# Neural-network predictions for possibly hypothetical materials (not simulated directly)

When a film of TaCr2 on AlGaN2(000-1) is calculated with ML-r2SCAN with HSE06 band edges (remark: this method failed a lab check), the electron barrier is 1.5 eV. We ran ML-r2SCAN with HSE06 band edges on a film of LaSi on GaN(000-1) (remark: this method failed a lab check) and found that its electron barrier is 0.9 eV.